ML-r²SCAN gives Ti2Si3SN8 (space group I-42d) an average electron effective mass of 1.40 m₀.
ML-r²SCAN predicts that Rb2AgF4 (space group P2_1/c, monoclinic) has an average electron effective mass of 21.1 m₀.
ML-r²SCAN gives NaYOSe (space group P4/nmm, tetragonal) an average electron effective mass of 0.60 m₀.
ML-r2SCAN+rVV10 gives MgIn3SnP5 (space group Cm) an average electron effective mass of 0.114 m₀.
ML-r2SCAN+U predicts that NiSc2SbO6 (space group I2_12_12_1, orthorhombic) has an average electron effective mass of 2.32 m₀.
ML-r²SCAN gives Nd4Si2O7S3 (space group Pmmn, orthorhombic) an average electron effective mass of 1.55 m₀.
ML-r2SCAN+U predicts that CaZn2Sn2Pb4F18 (space group P-1, triclinic) has an average electron effective mass of 1.12 m₀.
ML-r²SCAN gives KLiAgF6 (space group P312, trigonal) an average electron effective mass of 19.5 m₀.
ML-HSE06 with spin-orbit coupling where it matters, over all directions predicts that Sr3LaBi3 (space group P2_13, cubic) has an average electron effective mass of 1.36 m₀.
ML-r²SCAN predicts that Tl3Al7S12 (space group P2_1, monoclinic) has an average electron effective mass of 1.51 m₀.
ML-r2SCAN+rVV10 predicts that MgSb (space group Pbca, orthorhombic) has an average electron effective mass of 0.34 m₀.
ML-r2SCAN+rVV10 gives ZnAl2P2S (space group P3m1, trigonal) an average electron effective mass of 0.42 m₀.
ML-HSE06 with spin-orbit coupling where it matters, over all directions gives SrAl4O7 (space group Fdd2) (carriers: electrons) an average electron effective mass of 0.43 m₀.
ML-r²SCAN gives AgYbW2O8 (space group P2/c, monoclinic) an average electron effective mass of 34 m₀.
ML-r2SCAN+rVV10 predicts that Ag2TiCl6 (space group P-1) has an average electron effective mass of 3.4 m₀.
ML-r2SCAN+U+rVV10 predicts that TlGaUCl6 (space group P-31c, trigonal) has an average electron effective mass of 28 m₀.
ML-r²SCAN predicts that KTaF6 (space group Pmmm, orthorhombic) has an average electron effective mass of 18.7 m₀.
ML-r2SCAN+U gives TlPbCuGeO4 (space group P21/c) an average electron effective mass of 0.76 m₀.
ML-r2SCAN+rVV10 gives Cd2GeBr6 (space group P-31m, trigonal) an average electron effective mass of 0.45 m₀.
ML-r²SCAN predicts that MnV3O9 (space group C2221) has an average electron effective mass of 4.3 m₀.
ML-r²SCAN predicts that Na3CrH2O2 (space group Cmmm, orthorhombic) has an average electron effective mass of 1.68 m₀.
ML-r2SCAN+rVV10 predicts that Li2Ag4Te3 (space group P-3m1, trigonal) has an average electron effective mass of 0.134 m₀.
ML-r²SCAN gives K3Na6Ti2B3O13 (space group Pmmn, orthorhombic) an average electron effective mass of 1.58 m₀.
ML-r²SCAN gives Na2TiRh2Se3S3 (space group P-1, triclinic) an average electron effective mass of 1.13 m₀.
ML-r²SCAN predicts that Lu12SnGe4S28 (space group P1, triclinic) has an average electron effective mass of 1.86 m₀.
ML-r2SCAN+U predicts that CuCoO3 (space group R-3, rhombohedral) has an average electron effective mass of 4.4 m₀.
ML-r²SCAN predicts that Ba2Sb2O7 (space group P-1, triclinic) has an average electron effective mass of 0.50 m₀.
ML-r²SCAN predicts that KLiSn2Te3 (space group P63mc) has an average electron effective mass of 0.30 m₀.
ML-r2SCAN+rVV10 gives CaB5O8(OH)·H2O (space group P2_1/c, monoclinic) an average electron effective mass of 0.62 m₀.
ML-r²SCAN predicts that TlIn3Al8P12 (space group P1, triclinic) has an average electron effective mass of 0.44 m₀.
ML-r²SCAN gives Li5AlS4 (space group P2_1/m, monoclinic) an average electron effective mass of 0.56 m₀.
ML-r2SCAN+rVV10 predicts that Sr2SiTe2S2 (space group P2_1/m, monoclinic) has an average electron effective mass of 0.47 m₀.